Estimates for ideal, clean interfaces

PdCoO2(0001) [R-3m] on a GaSe(0001) [P-6m2] substrate by ML-predicted r²SCAN+rVV10 (remark: this method failed a lab check: work of separation) => W_sep 1.8 J m-2